The ML-estimated melting point of Zn11Mn2 is usually quoted as 842 kelvins.
fwiw the ML-estimated lattice constant a of SmMg1.9Ba0.1Sb2 (P-3m1) is 4.546 Å